Estimates, from a fitted model

# ML-estimated bandgap [eV]; ML-estimated energy of formation [eV atom⁻¹]
BaNdTeO, 1.45, -2.53
Na3Nb3B2O12, 3.76, -2.70
BaCoP7Pt3O19, 2.93, -2.15
B2Te2S, 2.01, -0.12
InCuClO, 1.98, -1.12
Sr3Ag2Ge2S8, 2.68, -1.25
KCs2H6Bi, 2.27, -0.24
K3V2Te11P, 0.71, -0.49
Ag2GeSe4Sr, 1.38, -0.77
ZnAg2GeTe4, 0.80, -0.21
AgSe0.78S0.22F5, 4.51, -1.62
Al0.69Ga0.31N, 4.98, -1.36
Y3InSe4S2, 1.87, -1.83
C2/c Co0.08Cu3.92AgAs3O12, 2.20, -1.14
Yb3Bi3Mo6As4O33, 2.65, -2.11
MgGeAs2, 1.49, -0.34
Zn0.03Cd0.97Te, 1.52, -0.51
Gd2Ho9Nb3O24, 3.97, -3.68
Ba0.28Mg0.72Ga2O4, 4.77, -2.55
SrCdGeS3.3Se0.7, 2.99, -1.15
P6_3mc InAl3N4, 3.95, -1.21
NaGaS2, 3.55, -1.18
Y3Zr2Nb3O16, 4.21, -3.49
Ag4SiTe4, 1.30, -0.15